RhPd2Pt9 (space group P4/mmm) by ML-DFT-r2SCAN -> estimated bandgap 0.00 eV